ML estimates for real and hypothetical materials (not first-principles results)

| Crystal | Symmetry | Functional | Remark | Estimated band gap [eV] |
|---|---|---|---|---|
| Mg2CuP2 | C2/m | ML-DFT-HSE06 | - | 0.10 |
| Ag3Zn2O2(AsO4) | R3m | ML-DFT-HSE06 | - | 1.56 |
| SrSi7P10 | P1 | ML-DFT-HSE06 | - | 1.25 |
| MgHPO4·H2O | P1 | ML-DFT-HSE06 | - | 7.40 |
| SrCaIrO6 | P-31c | ML-DFT-HSE06 | - | 0.67 |
| LiAgBi2O4 | P2/m | ML-DFT-HSE06 | - | 1.83 |
| MgZn4O5 | I-4 | ML-DFT-HSE06 | - | 2.95 |
| BeGa2Se4 | Pmn21 | ML-DD-r²SCANH with spin-orbit coupling | - | 2.78 |
| Ca12Sc2Co6Bi4O27 | P1 | ML-DFT-HSE06 | - | 2.40 |
| GaIr3O6 | R3 | ML-DFT-HSE06 | - | 2.58 |
| Hf3O2S4 | Pnnm | ML-DFT-HSE06 | - | 2.46 |
| RbNaGd2S4O16 | P-1 | ML-DFT-HSE06 | - | 7.23 |
| BaNF | C2/m | ML-DFT-HSE06 | - | 1.30 |
| Li2TlCa4InO8 | P2 | ML-DFT-HSE06 | - | 3.23 |
| Ra5CaO6 | C2/m | an ML model of an optimally tuned hybrid with spin-orbit coupling | - | 3.70 |
| PrSmS3 | Pnma | ML-DFT-HSE06 | 4f levels left out | 1.45 |
| KScO2 | Fd-3m | ML-DD-RSH-CAM | - | 6.90 |
| Li2PbTiO4 | Pmn21 | ML-DFT-HSE06 | - | 4.43 |
| NaLiCaCl4 | Imma | ML-DFT-HSE06 | - | 6.73 |
| NaAc2SbO6 | P21/c | ML-DFT-HSE06 | - | 5.53 |
| Na4BiIn3S8 | R-3m | ML-DFT-HSE06 | - | 2.20 |
| ErSiO | R-3m | ML-DFT-HSE06 | 4f levels left out | 1.24 |
| TiOsBrCl3 | P-1 | ML-DFT-HSE06 | - | 1.60 |
| TiNbSbO6 | P42nm | ML-DFT-HSE06 | - | 2.36 |
| BaTiC2 | Cmce | ML-DFT-HSE06 | - | 0.00 |
| SrBePH | P3m1 | ML-DFT-HSE06 | - | 2.31 |
| ScVSnC | P-3m1 | ML-DFT-HSE06 | - | 0.00 |
| beta-disilver carbonate | - | ML-DFT-HSE06 | - | 2.07 |
| MnMo2S4 | C2/m | ML-DFT-HSE06 | - | 1.04 |
| SrBaRe2O6 | Pmc21 | ML-DFT-HSE06 | - | 2.35 |
| Ag(NH3)I | P21/m | ML-DFT-HSE06 | - | 3.26 |
| BaSrZrSnO6 | P4/nmm | ML-DFT-HSE06 | - | 5.65 |